The (001) surface of Zr4Ge3Si [Pmm2] was studied in ML-r2SCAN meta-GGA, where its adsorption energy of H by r2SCAN equals -0.2 eV.
Within ML-r2SCAN meta-GGA, Na2BaF4 [P2_1/c] is found to have a formation energy of -3.4 eV/atom.
BaRu2O6 [Pbam] was studied in ML-HSE06 hybrid DFT, where its estimated band gap equals 1.6 eV.
SmSc2Pd [Cmcm] was studied in ML-r2SCAN meta-GGA (remark: 4f levels left out), where its estimated band gap equals 0.0 eV.
the junction between BaSn0.5Ti0.5O3 and Sr0.5Pb0.5Zr0.5Ti0.5O3 on a (001) BaHf0.75Ti0.25O3 substrate was studied in an ML model of a dielectric-dependent hybrid + spin-orbit coupling (remark: this method failed a lab check), where its electron barrier from the first layer into the second equals -0.2 eV.
Within ML-r2SCAN meta-GGA, Zr2W2SiCa6 [P-6m2] is found to have an estimated band gap of 0.0 eV.
R-3 zinc metagermanate (0001) grown on P2_1/m titanium trisulfide (001), coincidence cell 2 was studied in ML-r²SCAN+rVV10 with HSE06 band edges, where its valence offset (film less substrate) equals -1.0 eV.
Within ML-r²SCAN+rVV10, KCuP2Se5 [P21/c] is found to have a hole mass of 2.6 m_e.
The (010) surface of CdVS3 [Cmc21] (from the bulk band edges) was studied in ML-HSE06 hybrid DFT, where its ionization potential equals 6.3 eV.
Within ML-HSE06 hybrid DFT, a C monovacancy (VC) in Ba2C3 [C2/m] (remark: further charges may be stable) is found to have a transition level above valence band (+1/0) of 1.0 eV.
The (10-14) face of Ba2Pd3O8 [R-3m] (from the bulk band edges) was studied in ML-r2SCAN meta-GGA, where its ionization potential equals 4.7 eV.
Within an ML model of a learned potential, amorphous Y41Sb32Al27 oxynitride with 20% N is found to have a density of 4.8 g/cm³.
Within ML-r²SCAN+rVV10, Ba4TbDy2Mn9Sn2 [P-3m1] is found to have a plasma frequency of 1.5 eV.
The (010) face of BiCu2S3 [Fdd2] was studied in an ML model of the study of adsorption in HSE06+D4 (starting from r²SCAN's structures), where its adsorption energy of Cl by HSE06+D4 equals 0.0 eV.
Within ML-DFT (PBEsol), the (01-11) face of Zr3Co8Al [P3m1] is found to have a surface energy of 2.6 J/m2.
Within ML-r²SCAN+rVV10 with HSE06 band edges, 1L-GeS on a vanadium diselenide electrode (remark: this method failed a lab check) is found to have an electron barrier of 1.9 eV.
Fm-3m SrF2(110) on I-42d ZnCN2(100) was studied in ML-r²SCAN+rVV10 (remark: this method failed a lab check), where its work of separation equals 0.7 J/m².
Within ML-r²SCAN with HSE06 band edges, a substitutional C impurity at the O site (CO) in PbNb2O6 [Pbcn] (remark: further charges may be stable) is found to have a transition level above valence band (+1/0) of 2.4 eV.
A N interstitial defect (N_i) in ZnCO3 [P3_121] was studied in an ML model of the study of a defect (r²SCAN, against HSE06's band edges) (remark: further charges may be stable), where its defect's formation energy in mid-gap, under the growth that favours it equals 4.9 eV.
Within ML-r2SCAN meta-GGA, amorphous Al60Y27Si13 oxide (remark: a learned potential made the glass) is found to have an estimated gap with tail states of 4.4 eV.
AlGa3S4 [P6_3/mmc] was studied in ML-r²SCAN+rVV10, where its mean linear thermal expansion at 300 K equals 9 ppm/K.
Within ML-r2SCAN meta-GGA, a-HfO2-SiO2-ZrO2 (molar ratio 48:45:7) (remark: a learned potential made the glass) is found to have a static dielectric constant of 10.
Mg4V3Cr4Sn2O20 [P21/c] (at 300 K) was studied in ML-r²SCAN+U, where its isotopically pure lattice thermal conductivity equals 10 W/(m K).
CsSnIO6 [P312] was studied in ML-r2SCAN meta-GGA, where its mean linear thermal expansion at 300 K equals 10 ppm/K.
CsSrCl3 [C222_1] was studied in ML-r2SCAN meta-GGA, where its static dielectric constant equals 7.
The (21-34) face of Fe3BiO6 [R-3] (from the bulk band edges) was studied in ML-HSE06 hybrid DFT, where its ionization potential equals 6.0 eV.
Ti3V on an a-Al2O3 substrate was studied in ML-r2SCAN meta-GGA (remark: a learned potential made the glass; this method failed a lab check), where its effective work function equals 3.7 eV.
Y2Zn3Sn [Fmmm] was studied in ML-r2SCAN meta-GGA, where its formation energy equals -0.5 eV/atom.
Within ML-r2SCAN meta-GGA, the (1-10) face of MgLa(O2)2 [P-1] (from the bulk band edges) is found to have an ionization potential of 5.3 eV.
Pna2_1 zinc chloride (010) grown on R-3m AgScO2(01-12) was studied in ML-r²SCAN+rVV10 with HSE06 band edges, where its valence offset (film less substrate) equals -1.5 eV.
Within ML-r2SCAN meta-GGA, amorphous Al47Si45Ta8 oxide (remark: a learned potential made the glass) is found to have an estimated gap with tail states of 4.1 eV.
The (10-1) face of InTi4N5 [C2] was studied in ML-r2SCAN meta-GGA, where its work function equals 3.1 eV.